MgLiCsCl6 in No. 163 / ML-r2SCAN + SOC / conduction spin splitting coefficient α: 0.0000 eV Å
CrNbO6Te in No. 2 / ML-r2SCAN + SOC / conduction spin splitting coefficient α: 0.0000 eV Å
Cd2Ta3GdO11 in No. 146 / ML-r2SCAN + SOC / conduction spin splitting coefficient α: 0.1016 eV Å
Ba3B2N4 in P212121 / ML-r2SCAN + SOC / conduction spin splitting coefficient α: 0.0654 eV Å